A fitted model's guesses for real and hypothetical materials:

[ML-HSE] Sr2(SO4)2·H2O (P3121): estimated band gap = 7.59 eV
[ML-HSE] Tb9Al2GeH6N9O3 (Pmc21) (remark: 4f levels left out): estimated band gap = 2.58 eV